Estimates for ideal, clean interfaces

full-Heusler Co2FeGa(100) on a rhombohedral La4Ti3O12(0001) substrate
functional: estimated r2SCAN+rVV10
remark: this method failed a lab check: work of separation
work of separation: 1.31 J/m²

orthorhombic SrZnO2(001) on a tetragonal Bi2O2Se(112) substrate
functional: estimated r2SCAN+rVV10
work of separation: 0.88 J/m²

P4/mbm V3B2(201) on Pnma SrHfO3(001)
functional: estimated r2SCAN+rVV10
remark: this method failed a lab check: work of separation
work of separation: 2.69 J/m²

Cr(110)/NaTaO3(010) (orthorhombic perovskite structure)
functional: estimated r2SCAN+rVV10
remark: this method failed a lab check: a work of adhesion's change between two substrates
work of separation: 0.79 J/m²

cubic ScAl3(110) on a cubic SrHg(110) substrate
functional: estimated r2SCAN+rVV10
work of separation: 1.82 J/m²

hexagonal Mg(10-11) on a monoclinic SrGa4O7(100) substrate
functional: estimated r2SCAN+rVV10
remark: this method failed a lab check: work of separation
work of separation: 2.05 J/m²

Pm-3m ScAl3(110) on Fm-3m SrS(100)
functional: estimated r2SCAN+rVV10
remark: this method failed a lab check: work of separation
work of separation: 0.62 J/m²

tetragonal WSi2(001) on a hexagonal Tc(10-10) substrate
functional: estimated r2SCAN+rVV10
work of separation: 4.75 J/m²